Machine-learned estimates follow: all values approximate what the named method would give, and none is a calculation or measurement. Some random noise has been added.

ML-estimated HSE06 binding energy of the complex (neutral defects, energy released on pairing) for Pd on Mg's site next to Sn on Mg's site in MgO (Fm-3m): 2.7 eV.
With the ML-estimated HSE06 functional, the pairing energy (isolated neutral defects minus neutral pair, positive if bound) for a complex of one Si atom in place of a host S atom and a single F adatom at nearest-neighbour separation in monolayer WS$_{2}$ works out to 4.1 eV.
Within ML-estimated HSE06, the binding energy (neutral pair from neutral constituents, energy cost of separating the pair) for a vacancy of N next to La on Ga's site in wurtzite GaN (P63mc) comes to about 1.54 eV.
The ML-estimated HSE06 binding energy (positive if they attract) (between neutral defects) for the Co–Ni complex (Co_Al–Ni_Al) in rhombohedral lanthanum aluminate (R3̄c) is 0.9 eV.
What does ML-estimated HSE06 give for the binding energy (neutral pair from neutral constituents, > 0 is attractive) of the iron–titanium complex (Fe_i–Ti_i) in sinoite (disilicon dinitride oxide)? 2.5 eV.
The pairing energy (energy released on pairing) for neutral pair from neutral constituents that ML-estimated HSE06 assigns to a defect pair of a missing aluminum atom and a gold-on-aluminum substitution (v<sub>Al</sub>–Au<sub>Al</sub>) in zinc blende AlAs is 0.3 eV.
The table lists the ML-estimated HSE06 binding energy (positive means attraction) for neutral pair from neutral constituents for a pair made of a gold dopant on a nitrogen site and a copper dopant on a nitrogen site in orthorhombic Si2N2O (disilicon dinitride oxide) (Cmc21, no. 36) as 1.25 eV.
The ML-estimated HSE06 prediction for the Eb (neutral pair from neutral constituents, positive means attraction) of a Re-for-In substitution complexed with interstitial Mn (Re_In–Mn_i) in InGaZnO4 (P2/m, ordered alloy) is 1.84 eV.
